Machine-learning estimates, not calculations

| formula | functional | remark | work of separation [J/m²] |
|---|---|---|---|
| P6_3mc CdS(10-10)/P4/nmm PrOCl(001) junction | ML-estimated r2SCAN+rVV10 | - | 0.36 |
| C2/m Nb2Se(001) on I4/mcm Ta5Ge3(110) | ML-estimated r2SCAN+rVV10 | - | 2.46 |
| P4/mmm TiAl(110)/P4_2/mnm MgF2(110) junction | ML-estimated r2SCAN+rVV10 | this method failed a lab check: work of separation | 0.64 |
| Fd-3m LaRh2(111)/P6/mmm La10Si8O3(10-10) junction | ML-estimated r2SCAN+rVV10 | - | 2.56 |
| Fm-3m SrCl2(110)/I222 Ag2BaSnSe4(001) junction | ML-estimated r2SCAN+rVV10 | - | 0.45 |
| Pnma SrCaSi(100)/Pmc2_1 ScAlN2(100) [wurtzite (11-20)] junction | ML-estimated r2SCAN+rVV10 | - | 1.01 |
| P-3m1 NiTe2(0001)/Cccm SrGa2Te4(110) junction | ML-estimated r2SCAN+rVV10 | this method failed a lab check: work of separation | 0.36 |
| Y(0001)/MgB2(10−11) stack | ML-estimated r2SCAN+rVV10 | this method has passed no lab check, and failed one on pairs that react | 2.79 |
| Pm-3m TbHg(110) on Fm-3m Pd(111) | ML-estimated r2SCAN+rVV10 | - | 3.76 |
| I-42m Cu2HgSiTe4(001)/F-43m InP(100) junction | ML-estimated r2SCAN+rVV10 | - | 1.36 |
| Pm-3m Ti3AlN(110)/Pbcm TlF(001) junction | ML-estimated r2SCAN+rVV10 | this method failed a lab check: work of separation | 2.42 |
| P-6m2 MoC(10-11)/Pbcn MgNb2O6(100) junction | ML-estimated r2SCAN+rVV10 | this method failed a lab check: work of separation | 1.47 |
| Fm-3m Co2MnGe(110)/P6_3/mmc Ti3Al(0001) junction | ML-estimated r2SCAN+rVV10 | - | 4.61 |
| Fd-3m PrMg2(111)/P6_3/mmc Ti2AlC(0001) junction | ML-estimated r2SCAN+rVV10 | - | 2.6 |
| P6/mmm ThIr5(11-21)/C2/m Nb2Se(100) junction | ML-estimated r2SCAN+rVV10 | - | 3.32 |
| Fd-3m HfMo2(111)/P4/mcc NbTe4(111) junction | ML-estimated r2SCAN+rVV10 | - | 3.17 |
| I4_1/amd TaBO4(110)/P2/c ScTaO4(010) junction | ML-estimated r2SCAN+rVV10 | - | 1.33 |
| I4/mcm Fe2B(001)/P6_3/mmc Ti3SiC2(0001) junction | ML-estimated r2SCAN+rVV10 | - | 5 |
| Pm-3m BaZrO3(100)/P6_3mc CdS(10-10) junction | ML-estimated r2SCAN+rVV10 | - | 0.73 |
| R-3m PdCoO2(01-15) on Pca21 HfO2(100) | ML-estimated r2SCAN+rVV10 | this method failed a lab check: work of separation | 1.69 |
| R-3c Ni3C(01-12)/Fm-3m Cu(100) junction | ML-estimated r2SCAN+rVV10 | - | 3.9 |
| Fm-3m TiC(100)/P2/c LuTaO4(11-1) junction | ML-estimated r2SCAN+rVV10 | this method failed a lab check: work of separation | 1.07 |
| Ibam SiSe2(010) on Fm-3m ThO2(110) | ML-estimated r2SCAN+rVV10 | - | 0.43 |
| F-43m ZnS(100)/Pca2_1 CoAsS(010) junction | ML-estimated r2SCAN+rVV10 | - | 0.93 |